monoclinic SrNb₂O₆(101) on top of hexagonal Ba₄Ta₂O₉(10-12) was studied in ML-r2SCAN+rVV10 with HSE06 band edges, where its band offset VBM(SrNb₂O₆) − VBM(Ba₄Ta₂O₉) equals -0.7 eV.
rhombohedral InSe(0001) on top of cubic ZrOS(110) was studied in ML-r2SCAN+rVV10 with HSE06 band edges, where its band offset VBM(InSe) − VBM(ZrOS) equals 1.2 eV.
tetragonal ZnP₂(001) on top of cubic BaZrO₃(100), fit 2 was studied in ML-r2SCAN+rVV10 with HSE06 band edges, where its band offset VBM(ZnP₂) − VBM(BaZrO₃) equals 2.0 eV.
Within ML-r2SCAN+rVV10 with HSE06 band edges, R-3c Al2O3(0001) on P63/m Si3N4(10-10) is found to have a band offset VBM(Al₂O₃) − VBM(Si₃N₄) of -2.1 eV.
Within ML-r2SCAN+rVV10 with HSE06 band edges, tetragonal Ga₂AsP(112) [zincblende (110)] on top of orthorhombic CaSc₂O₄(001) is found to have a band offset VBM(Ga₂AsP) − VBM(CaSc₂O₄) of 2.8 eV.
orthorhombic BaSiN₂(010) on top of antiferroelectric PbZrO₃(001) was studied in ML-r2SCAN+rVV10 with HSE06 band edges, where its band offset VBM(BaSiN₂) − VBM(PbZrO₃) equals 1.5 eV.
Within ML-r2SCAN+rVV10 with HSE06 band edges, cubic Si(100) on top of ThNiGe(110) (F-43m) is found to have a band offset VBM(Si) − VBM(ThNiGe) of -0.1 eV.
Within ML-r2SCAN+rVV10 with HSE06 band edges, cuprite Cu₂O(110) on top of tetragonal SnO(001) is found to have a band offset VBM(Cu₂O) − VBM(SnO) of -0.5 eV.
Within ML-r2SCAN+rVV10 with HSE06 band edges, matlockite-type NdOCl(001) on top of orthorhombic BaCu₂S₂(100) (remark: 4f levels left out) is found to have a band offset VBM(NdOCl) − VBM(BaCu₂S₂) of -3.4 eV.
cubic AlP(110) on top of rhombohedral Bi₂Te₂Se(0001) was studied in ML-r2SCAN+rVV10 with HSE06 band edges, where its band offset VBM(AlP) − VBM(Bi₂Te₂Se) equals -0.4 eV.
C2/m Ga2O3(100) on R-3c Cr2O3(01-12), fit 2 was studied in ML-r2SCAN+rVV10 with HSE06 band edges, where its band offset VBM(Ga₂O₃) − VBM(Cr₂O₃) equals -1.1 eV.
Within ML-r2SCAN+rVV10 with HSE06 band edges, Fm-3m Rb2O(110) on F-43m CdTe(110) is found to have a band offset VBM(Rb₂O) − VBM(CdTe) of 0.1 eV.